Calculated results with some random noise added

compound	symmetry	system	theory	remark	result
zinc-blende GaP	-	Hf_Ga with a neighbouring V_Ga, q = -2	approximate HSE06	-	migration barrier (in all three dimensions) 2.21 eV
monoclinic Al₂O₃ (aluminum oxide)	C2/m	interstitial vanadium diffusion, θ-phase, +3 charge state, unpaired electrons: 2	approximate DFT-HSE06	-	migration barrier along [0 1 0] 0.88 eV
CdTe	F-43m	Br_int [-1], zinc-blende	approximate r2SCAN	-	migration enthalpy (in all three dimensions) 1.06 eV
TiO2	-	interstitial Cl [-1], anatase	approximate r2SCAN	-	diffusion barrier (within the (0 0 1) plane) 0.46 eV
zinc-blende GaSb	-	Si in interstitial configuration with charge 0	approximate r2SCAN	-	migration barrier (in all three dimensions) 0.28 eV
MgO	Fm-3m	migration of interstitial Al, rock-salt, charge +3	approximate HSE06	-	kinetic barrier to long-range diffusion (in all three dimensions) 1.35 eV
SnO2	P42/mnm	C migration by the interstitial mechanism, rutile, charge +4	approximate r2SCAN	-	long-range migration barrier (along [0 0 1]) 1.06 eV
litharge-type SnO	-	interstitially diffusing H in the +1 charge state	approximate HSE06	-	migration barrier (within the (0 0 1) plane) 0.27 eV
rhombohedral YOF	-	interstitial Zr, q = +2, unpaired electrons: 2	approximate r2SCAN	In r2SCAN the search met a form with two or more host atoms on other elements' sites, 4.4 eV under the path's top; If the spin changes on the way, to 0 unpaired electrons, the barrier in r2SCAN could be as low as 4.44 eV; If the spin changes on the way, to 0 unpaired electrons, the barrier in HSE06 could be as low as 4.43 eV	migration enthalpy (within the (0 0 1) plane) 4.86 eV
TaN	P-6m2	Mn hopping via vacancies, WC-type, on Ta's site, paired with a vacancy of Ta	approximate r2SCAN	-	rate-limiting migration barrier (within the (0 0 1) plane) 2.96 eV
rutile GeO2	-	Au_int [+3]	approximate r2SCAN	-	diffusion barrier (along [0 0 1]) 0.64 eV
Au	Fm-3m	Cu substituting Au and migrating via a Au vacancy, fcc	approximate r2SCAN	-	migration energy (in all three dimensions) 0.89 eV
rhombohedral LiTaO3	-	Ru atom at an interstitial site with charge +2	approximate r2SCAN	-	kinetic barrier to long-range diffusion (in all three dimensions) 3.65 eV
Ag	Fm-3m	O on interstitial sites, fcc	approximate r2SCAN	-	rate-limiting migration barrier (in all three dimensions) 0.29 eV
In2O3	-	+4 state of interstitial Si, bixbyite	approximate HSE06	-	rate-limiting migration barrier (in all three dimensions) 2.41 eV
La2O3	P-3m1	interstitial Ni diffusion, hexagonal, charge +2, unpaired electrons: 2	approximate r2SCAN	The lowest form's or the saddle's largest moves, in the smaller cell and then in HSE06, add up to over 0.8 Å, so HSE06's value is less sure	migration barrier (within the (0 0 1) plane) 0.74 eV
Sc2O3	Ia-3	interstitial Ar atoms [0], bixbyite	approximate r2SCAN	-	migration energy (in all three dimensions) 2 eV
ZrO2	P21/c	Y migration by the vacancy mechanism, monoclinic, on Zr's site, paired with a vacancy of Zr, charge -5	approximate r2SCAN	The guest and the vacancy have formal charges of one sign, so they may repel, and be kept together only by the definition	migration barrier (along [0 0 1]) 2.46 eV
Si3N4	P63/m	interstitial Cr diffusion, β-phase, charge +2, unpaired electrons: 4	approximate HSE06	-	activation energy for migration (along [0 0 1]) 0.6 eV
bixbyite Y2O3	-	0 state of S_O + V_O complex	approximate r2SCAN	At the highest saddle the closed shell isn't the lowest electronic state	migration barrier (in all three dimensions) 2.88 eV
hafnon, HfSiO4	-	diffusing Ni interstitials carrying total charge +2, unpaired electrons: 2	approximate r2SCAN	-	hopping barrier for long-range diffusion (along [0 0 1]) 0.82 eV
ZnS	F-43m	mobile interstitial Si, q = 0, zinc-blende	approximate r2SCAN	At the highest saddle the closed shell isn't the lowest electronic state	migration barrier (in all three dimensions) 0.46 eV
CaF2	-	interstitially diffusing Co [+2], fluorite-type, unpaired electrons: 3	approximate HSE06	By the program's test, r2SCAN's top is a crossing of two electronic states, and not a smooth saddle	migration barrier (in all three dimensions) 2.66 eV
Ti	-	Ag_Ti with a neighbouring V_Ti, hcp	approximate r2SCAN	-	activation energy for migration (within the (0 0 1) plane) 0.74 eV